Surrogate-model predictions (not simulated directly):

Crystal & Symmetry & Method & Result \\
\hline
Sb$_2$TlGa$_3$O$_9$ & C2, No. 5 & ML-r²SCAN & density 5.90 g/cm3 \\
CsTlSO$_3$ & P$\bar{3}$m1, No. 164 & ML-r²SCAN & ΔE(VB1–VB2) 0.463 eV \\
rhombohedral Al$_2$O$_3$(0001) with a BaF$_2$(111) overlayer, coincidence cell 3 & - & ML-r2SCAN+rVV10 & minimum distance across the interface d$_{min}$ 1.75 Å \\
Hf$_5$ZnBi$_3$ & P6$_3$/mcm, No. 193 & ML-r²SCAN & ε″ (interband, 5 eV) 12.5 \\
SrCaCrO₅ & P2₁ & ML-HSE & predicted E$_g$^dir 2.59 eV \\
ScZrRuRh & P4mm, No. 99 & ML-r²SCAN & quasi-static Q$_{LSPR}$ (−ε$_1$/ε$_2$) at 633 nm 0.10 \\
C$_{14}$H$_7$NaO$_8$ & P$\bar{1}$, No. 2 & ML-r2SCAN+rVV10 shifted to the HSE06 gap & predicted absorption onset energy minus bandgap 0.063 eV \\
C2/c Y2SiO5(10-1) on Im-3 IrAs3(110) & - & ML-r2SCAN+rVV10 & minimum distance across the interface d$_{min}$ 1.93 Å \\
ZrNb$_2$AlC$_2$ & P6$_3$/mmc, No. 194 & ML-r²SCAN & absorption cross section per particle volume (C$_{abs}$/V) for a small sphere immersed in water, 400 to 700 nm 12.4 μm²/μm³ \\
SrTaN$_2$ & I4$_1$/amd, No. 141 & ML-r²SCAN & Fermi velocity v$_F$ (rms) 5.13 ×10⁵ m/s \\
Li$_3$Ni$_4$CuSi$_{16}$ & R$\bar{3}$m, No. 166 & ML-r²SCAN & E$_{coh}$ per atom 4.43 eV atom⁻¹ \\
K$_2$Ni$_2$Si$_2$O$_7$ & C2/m, No. 12 & ML-r2SCAN+U & largest atom-resolved magnetic moment 1.76 Bohr magnetons \\
Co$_3$Ga$_2$ & I4/mmm, No. 139 & ML-GGA-PBEsol & Young's modulus of elasticity 214 GPa \\
BaZnCrF$_7$ & P2$_1$/c, No. 14 & ML-r2SCAN+U shifted to the HSE06 gap & long-wavelength birefringence 0.0133 \\
La$_2$Zn$_4$Al$_3$ & Cmce, No. 64 & ML-r²SCAN & ε″ (interband, 5 eV) 7.49 \\
Ge2TeSO2 & P-1 & ML-r²SCAN & electron effective mass m$_e$* along the c direction 0.55 m₀ \\